LiBiO2 (P2_1/c, no. 14) by ML-r2SCAN (remark: without LO-TO splitting) → maximum zone-center phonon frequency (no LO-TO splitting) 617 1/cm
BL Ta2AsTe2 by ML-r2SCAN+rVV10 (remark: this method failed a lab check) → work of separation 0.380 J/m2
Sc3InN(111) [Pm-3m] deposited on BaMoO4(101) [I4_1/a] by ML-r2SCAN+rVV10 with HSE06 band edges (remark: this method failed a lab check) → Schottky barrier Φ_n 0.39 eV
Sr2MgAs2 (Ibam, no. 72) by ML-HSE06 → ε_∞ 7.38